Machine-learning estimates for known or invented materials (not first-principles results).

Crystal, Symmetry, Case, Theory, Remark, Result
WB2/InAlP2 (001), -, -, ML-r2SCAN with HSE06 band edges, this method failed a lab check, electron barrier height 1.01 eV
"Zn0.1875Mg0.8125Se0.625Te0.375/GaP1−xSbx (x = 0.875) heterojunction, strained to InP (001)", -, -, ML-HSE06 + spin-orbit coupling, this method failed a lab check, conduction band lineup (GaP0.125Sb0.875 measured from Zn0.1875Mg0.8125Se0.625Te0.375) -0.17 eV
SmSi6NiAu8, Ibam, (110) surface, ML-r2SCAN, -, E_surf 0.83 J/m²
(10-14) K2SrCr2O8 surface, #166, from the bulk band edges, ML-HSE06, -, valence band maximum below the vacuum level 7.93 eV
Zn2Sc2O5, R3m, O on Sc's site, ML-r2SCAN with HSE06 band edges, further charges may be stable, trap level E_t − E_v (0/+) 1.05 eV
Ca2BiO4, #55, -, ML-r2SCAN, -, bulk modulus B_0 109 GPa
(10-11) VRuAs surface, #189, -, ML-r2SCAN, -, r²SCAN adsorption energy of F -1.77 eV
C18H30O2, #2, -, ML-r2SCAN, -, CBM effective mass 5.9 m_e
"fcc Pt (100)/hexagonal BaAgSb (10-10) contact, coincidence cell 2", -, -, ML-r2SCAN+rVV10 with HSE06 band edges, this method failed a lab check, electron barrier height 0.71 eV
antifluorite Ir2P (110)/chalcopyrite ZnSnSb2 (110) contact, -, -, ML-r2SCAN+rVV10 with HSE06 band edges, this method failed a lab check, electron barrier height 0.21 eV
PrMg5Sn2, Immm, -, ML-r2SCAN+rVV10, -, bulk modulus B_0 48.9 GPa
"a-YBHfOxNy (Y:B:Hf = 51:33:16, O:N = 71:29)", -, -, ML-r2SCAN+rVV10, a learned potential made the glass, formation energy per atom -2.89 eV atom⁻¹